| Compound | Symmetry | Case | Method | Remark | Result |
|---|---|---|---|---|---|
| triclinic NdMoO4Br | No. 2 | substitutional Y on the Nd site (Y_Nd) | ML-r²SCAN with HSE06 band edges | further charges may be stable; 4f levels left out | acceptor level (0/1−) above E_v 3.04 eV |
| monoclinic ScIrGa2(001) surface | No. 11 | - | ML-DFT-LDA | - | work function φ 4.28 eV |
| CoAl(110)/B-terminated ReB2(0001) (rhenium diboride structure) | - | - | ML-r²SCAN+rVV10 | this method failed a lab check | ideal work of separation 3.34 J/m2 |
| tetragonal Mg2Ga3Sn2P7 | No. 94 | interstitial Ga (Ga_i) | ML-DD-RSH-CAM | further charges may be stable | donor level (1+/0) above E_v 1.88 eV |